# Learned estimates of DFT results

Calculations on β-Co(100) grown on Ag2GeO3(001) with ML-r2SCAN+rVV10 yield a closest atomic contact across the interface of 1.95 Å. With ML-r2SCAN+rVV10 shifted to the HSE06 gap, we obtain for aluminum copper silver telluride (Al3CuAg2Te6) [P2_1/c] an index of refraction for c-polarized light (589 nm) of 3.27.